Properties predicted by machine learning for materials that may not exist (not first-principles results):

crystal & space group & method & width of hyperbolic range [eV] \\
\hline
Sr3Ge2Pt4 & No. 12 & ML-r2SCAN meta-GGA & 0.181 \\
BaLaP4Pt2 & No. 6 & ML-r2SCAN meta-GGA & 0.031 \\
Rb3CaInN4 & No. 129 & ML-r2SCAN meta-GGA & 0.380 \\
Zr2In4Ga4Ni & No. 31 & ML-r2SCAN meta-GGA & 0.000 \\